Q: What does ML-PBEsol give for Yb5MgTiZnS9 [P4/mmm]?
A: The bulk modulus B is 77 GPa.

Task: estimate the ML-PBEsol result for BaCrN₃ [Immm].
Answer: bulk modulus B 106 GPa

Task: estimate the ML-r²SCAN+rVV10 result for PbGeSb2Te2 [P3m1].
Answer: bulk modulus B 36.6 GPa

Q: What does ML-r2SCAN give for Be₃Tl₂GeF₁₂ [P1̄]?
A: The bulk modulus B is 24.3 GPa.

Q: What does ML-r²SCAN+rVV10 give for Ca12Tl8Sb5Te9O6 [I4/mmm]?
A: The bulk modulus B is 45.4 GPa.

Task: estimate the ML-r2SCAN result for Ta2Lu5Ga [I4/mmm].
Answer: bulk modulus B 73 GPa

Task: estimate the ML-r2SCAN result for La₂MgAg₃ [P3̄m1].
Answer: bulk modulus B 56 GPa

Task: estimate the ML-r2SCAN result for RhRu₃Ga₈ [R3̄].
Answer: bulk modulus B 161 GPa